Learned estimates of DFT results for possibly hypothetical materials:

We ran ML-r2SCAN+rVV10 on tetragonal Al3Hf [P4/mmm, #123] and found that its least unscreened plasma energy over polarisations is 5.01 eV. We ran ML-r2SCAN on hexagonal AlHf4N3 [P63/mmc, #194] and found that its hydrostatic bulk modulus is 207 GPa. We ran ML-r2SCAN on tetragonal EuSnSbF [P4/nmm, #129] and found that its isochoric specific heat at 298 K is 0.230 J/(g K). When a PbSe(111)/CaNb2O6(010) stack, lattice match 2 is calculated with ML-r2SCAN+rVV10, the interface dipole is -0.23 eV.